Surrogate-model predictions

surrogate r²SCAN+rVV10 predicts that the hexagonal NbSi2 (10-10)/cubic Fe (100) interface has a work per unit area to separate the interface into two free surfaces of 4.3 J m-2.

surrogate r²SCAN+rVV10 gives Ag (111) on orthorhombic perovskite-structured NaTaO3 (120) (remark: this method failed a lab check: a work of adhesion's change between two substrates) a reversible work per unit area to separate the interface into two free surfaces of 0.5 J m-2.

surrogate r²SCAN+rVV10 predicts that the cubic SrMnO3 (100)/hexagonal GaN (11-20) interface has a work per unit area to separate the interface into two free surfaces of 3 J m-2.

surrogate r²SCAN+rVV10 gives P63mc MoN(10-10) on P63/mmc TaS2(0001) a work per unit area to separate the interface into two free surfaces of 1.3 J m-2.

surrogate r²SCAN+rVV10 gives Cd(0001) on Mo-ended Mo2B(001) (CuAl2 structure) (remark: this method has passed no lab check, and failed one on pairs that react) a reversible work per unit area to separate the interface into two free surfaces of 2.7 J m-2.

surrogate r²SCAN+rVV10 gives the fcc Pd (100)/cubic AuZn (100) interface a work per unit area to separate the interface into two free surfaces of 4.2 J m-2.

surrogate r²SCAN+rVV10 predicts that Fddd TiGe2(111) on P4/mmm MnPt(001) has a work per unit area to separate the interface into two free surfaces of 3.1 J m-2.

surrogate r²SCAN+rVV10 gives the hexagonal SrPd5 (11-21)/hexagonal Nb5N6 (0001) interface a work per unit area to separate the interface into two free surfaces of 2.8 J m-2.